| Crystal | Space group | Method | Estimated band-gap energy [eV] |
|---|---|---|---|
| orthorhombic AuCs<sub>3</sub>Ge<sub>4</sub> | Pmmn | ML-hybrid DFT (HSE06) | 1.32 |